Approximate values: calculated results with some random noise added.

The value we adopt for the approximate HSE06 (VASP, unrelaxed) E_seg (bulk → site) of B_Si at the a-Ti₀.₅₀Si₀.₅₀/Si contact (plane 5, site 2, 4 Si neighbours, sample 5) is -0.94 eV.
We consider Ga on Al's site next to Mg on Al's site in α-Al2O3 (R-3c), for which the approximate PBE0 trap level E_t − E_v (+1/0) is about 0.87 eV.
For the metastable trap depth E_c − E_t (-1/-2) of an aluminum–nitrogen defect pair (Al_B–N_B) in hexagonal boron nitride (remark: some electrons of Al_B–N_B(-2) may be the host's own; the host may rearrange around Al_B–N_B(-2)), approximate HSE06 hybrid DFT yields about 1.03 eV.
Entry for monolayer α-In2Se3 (tetrahedral In down) on Pb(110): approximate r2SCAN+rVV10 energy per unit area to separate the interface into unrelaxed slabs = 0.59 J/m^2.
Result for migration of the Ti_Ni–V_Ni pair in nickel, approximate r2SCAN meta-GGA level, E_b(sol–vac) (attraction positive): 0.17 eV.
Approximate r2SCAN meta-GGA puts the segregation energy E_seg from the GaAs interior for Al- or Ga-site B at the Al₀.₂₅Ga₀.₇₅As-on-GaAs(001) interface (1.56×10¹⁴ atoms/cm²) at about 0.0 eV.
Entry for aluminum replacing silicon at site 1 (surrounded by 1 Ge and 3 Si) in atomic layer 4 of sample 3 of an amorphous Ti₀.₅₀(Si,Ge)0.50 contact on Si₀.₅Ge₀.₅: approximate HSE06 with spin–orbit coupling E_seg (bulk → site) = -0.17 eV.
The approximate r2SCAN (VASP, relaxed, force limit: 0.01) change in electron barrier height (ΔΦ_B,n) for gallium replacing silicon at site 1 (surrounded by 1 Ge and 3 Si) in atomic layer 2 of sample 3 of an amorphous Ti₀.₆₂(Si,Ge)0.38 contact on Si₀.₅Ge₀.₅ is about 0.04 eV.
Property: binding energy (energy cost of separating the pair) for neutral pair from neutral constituents; system: a sulfur–zirconium defect pair (S_N–Zr_Al) in aluminum nitride; approximate HSE06 hybrid DFT value: 1.33 eV.
Note on O as an interstitial at the interface of Si0.5Ge0.5 on Si(001) (1.69×10¹⁴ per cm²) (remark: the alloy is an ordered stand-in): shift in band alignment of Si₀.₅Ge₀.₅ with respect to silicon with approximate r2SCAN meta-GGA is 0.1 eV.
Our approximate HSE06 hybrid DFT estimate of the binding energy (energy cost of separating the pair) for E_F at the CBM for a carbon–sulfur defect pair (C_N–S_N) in aluminum nitride is about 0.14 eV.
For the binding energy (energy cost of separating the pair) for (Be_In-V_In)× formed from Be_In′ + V_In× + h⁺ of a beryllium–vacancy defect pair (Be_In–V_In) in indium phosphide (remark: Be_In–v_In(0) can rearrange into a lower defect; the host may rearrange around Be_In–v_In(0); Be_In–v_In can rearrange into a lower defect; v_In(0) can rearrange into a lower defect; the host may rearrange around v_In(0); v_In can rearrange into a lower defect), approximate HSE06 hybrid DFT yields about 1.81 eV.
If you need the binding energy (energy cost of separating the pair) for E_F at the CBM for a titanium–vacancy defect pair (Ti_Ga–V_O) in beta-gallium oxide, approximate HSE06 hybrid DFT gives about -0.18 eV.
The approximate HSE06 hybrid DFT data give the maximum saddle-point energy of jumps in which the solute moves for migration of the Ca_Ga–V_Ga pair in β-gallium oxide (q=-4) (remark: The guest and the vacancy have formal charges of one sign, so they may repel, and be kept together only by the definition; In r2SCAN a form with the empty site further from the guest, or the host further rearranged, lies up to 0.5 eV below the lowest compact form; The r2SCAN search in 90 sites also met a path whose top is at only about 1.8 eV) as about 1.59 eV.
For antimony interstitial migration in gallium nitride (q=-1) (remark: In r2SCAN a form with the displaced host atom further from the guest, or the host further rearranged, lies up to 0.3 eV below the lowest compact form), approximate r2SCAN meta-GGA gives the upper-bound estimate of the three-dimensional migration energy barrier as 2.0 eV.
The table lists the approximate r2SCAN with HSE06 band edges Schottky barrier to the conduction band for a VPt/AlGaN₂(101̄0) stack (remark: this method failed its lab check) as about 2.0 eV.
Applied to the PbTi₀.₇₅Zr₀.₂₅O₃/SrTi₀.₂₅Sn₀.₇₅O₃ heterojunction, pseudomorphic on SrTiO₃(001), approximate dielectric-dependent hybrid with spin–orbit coupling gives the valence-band offset (first layer minus the second layer) as about 1.6 eV.
Next is the monolayer WSSe (Se side down)/Sn(101) interface (remark: this method failed a lab check: a barrier's change between two contacts, against spectra), where approximate r2SCAN+rVV10 with HSE06 band edges puts the Schottky barrier to the valence band at 0.8 eV.
